{"formula": "AlₓGa₁₋ₓSb (x = 0.375)/In₀.₁₂₅Al₀.₈₇₅As₀.₁₂₅Sb₀.₈₇₅ interface on a (001) GaSb substrate", "xc": "ML-HSE06 + spin-orbit coupling", "remark": "this method failed a lab check", "E_v(Al₀.₃₇₅Ga₀.₆₂₅Sb) - E_v(In₀.₁₂₅Al₀.₈₇₅As₀.₁₂₅Sb₀.₈₇₅) [eV]": 0.27}
{"formula": "Hf–Zr–Mg–O glass (27.1 at.% Hf, 5.1 at.% Zr, 1.7 at.% Mg and 66.1 at.% O)", "xc": "ML-r2SCAN+rVV10", "remark": "a learned potential made the glass", "density [g/cm³]": 8.72}
{"formula": "F-43m ZnS(110) on P21/c Pb2O3(10-2)", "xc": "ML-r2SCAN+rVV10", "remark": "this method failed a lab check", "work of separation per unit area [J m-2]": 0.82}
{"formula": "orthorhombic Sr₂B₅O₉Br", "sg": "Pnn2", "xc": "ML-r²SCAN", "ΔH_f [eV/atom]": -2.83}
{"formula": "tetragonal InAs₄F₁₃", "sg": "I4̄", "xc": "ML-HSE06", "high-frequency dielectric constant": 2.43}
{"formula": "CaYPd2Ga", "sg": "Imm2", "xc": "ML-r²SCAN", "estimated band gap E_g [eV]": 0.00}
{"formula": "orthorhombic Cs₃PO₃F₂", "sg": "Fmm2", "xc": "ML-r²SCAN", "high-frequency dielectric constant": 2.37}
{"formula": "Nb2NiIr", "sg": "P4/mmm", "xc": "ML-r²SCAN", "plasma frequency ω_p [eV]": 6.71}